Learned estimates of DFT results for real and hypothetical materials (not calculations).

According to ML-r2SCAN+rVV10, Sr<sub>3</sub>V<sub>2</sub>O<sub>8</sub> (0001) [R-3m]/MgCl<sub>2</sub> (0001) [P-3m1] (remark: this method failed a lab check) has a work of separation of 0.26 J/m².
At the ML-r2SCAN+rVV10 level, NaBr (100) [Fm-3m]/ZnS (110) [F-43m] (remark: this method failed a lab check) shows a work of separation of 0.22 J/m².
According to ML-r2SCAN+rVV10, Pt<sub>2</sub>Si (101) [I4/mmm]/Ti<sub>2</sub>AlN (0001) [P6<sub>3</sub>/mmc] (remark: this method failed a lab check) has a work of separation of 4.40 J/m².
At the ML-r2SCAN+rVV10 level, Pm-3m YZn(110) on P42/mnm CrO2(110), fit 2 (remark: this method failed a lab check) shows a work of separation of 4.62 J/m².
At the ML-r2SCAN+rVV10 level, Cu (111) [Fm-3m]/AgAlS<sub>2</sub> (101) [I-42d] (remark: this method failed a lab check) shows a work of separation of 1.42 J/m².
According to ML-r2SCAN+rVV10, SrCl<sub>2</sub> (111) [Fm-3m]/Nb<sub>2</sub>O<sub>5</sub> (001) [C2/c], fit 2 (remark: this method failed a lab check) has a work of separation of 0.47 J/m².
At the ML-r2SCAN+rVV10 level, GdSb (100) [Fm-3m]/BaGeF<sub>6</sub> (11-20) [R-3m] (remark: this method failed a lab check) shows a work of separation of 0.45 J/m².
According to ML-r2SCAN+rVV10, Pt (111) [Fm-3m]/TiSi (001) [Pnma], fit 2 (remark: this method failed a lab check) has a work of separation of 4.64 J/m².
According to ML-r2SCAN+rVV10, MgAu (110) [Pm-3m]/TiB<sub>2</sub> (10-11) [P6/mmm] (remark: this method failed a lab check) has a work of separation of 2.37 J/m².
According to ML-r2SCAN+rVV10, I41/amd WB(001) on P63mc PbI2(0001) (remark: this method failed a lab check) has a work of separation of 0.41 J/m².
According to ML-r2SCAN+rVV10, NiSb<sub>2</sub> (010) [Pnnm]/BiVO<sub>4</sub> (010) [C2/c] (remark: this method failed a lab check) has a work of separation of 0.43 J/m².
According to ML-r2SCAN+rVV10, R-3c AlF3(0001) on I-42d AgGaS2(101) (remark: this method failed a lab check) has a work of separation of 0.79 J/m².